ML estimates for known or invented materials (not calculations).

When a film of Pnma NiGe(001) on Pca2_1 ZrO2(100) is calculated with ML-r2SCAN+rVV10 with HSE06 band edges (remark: this method failed a lab check), the electron barrier is 1.27 eV.

When a film of P6_3/mmc Sm(0001) on P-31m BaSb2O6(10-11) is calculated with ML-r2SCAN+rVV10 with HSE06 band edges (remark: this method failed a lab check; 4f levels left out), the electron barrier is 0.27 eV.

When R-3m As(0001) on R-3m TlBiS2(10-14) is calculated with ML-r2SCAN+rVV10 with HSE06 band edges (remark: this method failed a lab check), the electron barrier is -0.09 eV.

When a film of C2/m Ni3Sn4(100) on P-62m CaP(10-10) is calculated with ML-r2SCAN+rVV10 with HSE06 band edges (remark: this method failed a lab check), the electron barrier is 0.51 eV.